Estimated by a model fitted to DFT

formula  case  theory  remark  result
4H-SiC  iodine replacing a carbon atom paired with titanium replacing a silicon atom  ML-HSE06  shallow levels aren't counted  transition level above valence band (0/-1) 2.86 eV
monoclinic HfO2  Mg substituting for Hf with a single Ni interstitial as its nearest neighbour  ML-HSE06  shallow levels aren't counted  -1/-2 level relative to the VBM 3.9 eV